Estimates from a network trained on simulations for real and hypothetical materials (not simulated directly)

## hexagonal radium gallium oxide RaGa<sub>2</sub>O<sub>4</sub> (10-10) surface (space group P6<sub>3</sub>22, #182), from the bulk band edges
ML-HSE06 results
electron affinity: 2.50 eV

## tetragonal Hg<sub>4</sub>ZnAs<sub>2</sub>Br<sub>4</sub> (space group I4mm, #107)
ML-r2SCAN+rVV10 shifted to the HSE06 gap results
refractive index at long wavelengths: 2.48

## monoclinic Zn<sub>2</sub>Hg<sub>2</sub>As<sub>3</sub>I<sub>3</sub>Cl<sub>2</sub> (space group C2/c, #15), at 300 K
ML-r2SCAN+rVV10 results
tunnelling percent of conductivity: 21.2

## Na5ScW4O16 (space group I41/a)
ML-r2SCAN shifted to the HSE06 gap results
birefringence at long wavelengths: 0.0058